Machine-learning estimates, not calculations

## TiN(001) on MoB(110) (α-MoB structure)
ML-predicted r²SCAN+rVV10 results
remark: this method has passed no lab check, and failed one on pairs that react
interfacial work of separation: 1.9 J m⁻²

## film of cubic ZrN(100) on hcp Os(0001)
ML-predicted r²SCAN+rVV10 results
interfacial work of separation: 3.15 J m⁻²

## Pnma PbBr2(001) on Fm-3m Na2Se(111)
ML-predicted r²SCAN+rVV10 results
interfacial work of separation: 0.46 J m⁻²

## film of loellingite FeAs$_{2}$(010) on tetragonal MgSiAs$_{2}$(100)
ML-predicted r²SCAN+rVV10 results
interfacial work of separation: 1.29 J m⁻²

## P4/nmm ZrS(001) on F-43m CdS(100)
ML-predicted r²SCAN+rVV10 results
remark: this method failed a lab check: work of separation
interfacial work of separation: 0.6 J m⁻²

## Fm-3m HoAs(100) on R-3m RbYS2(0001)
ML-predicted r²SCAN+rVV10 results
remark: this method failed a lab check: work of separation
interfacial work of separation: 0.19 J m⁻²

## Cmcm NiB(111) on Im-3m Li(100)
ML-predicted r²SCAN+rVV10 results
interfacial work of separation: 2.14 J m⁻²

## film of rhombohedral NaHF$_{2}$(01$\bar{1}$2) on orthorhombic Ca$_{2}$SiO$_{4}$(110)
ML-predicted r²SCAN+rVV10 results
interfacial work of separation: 0.73 J m⁻²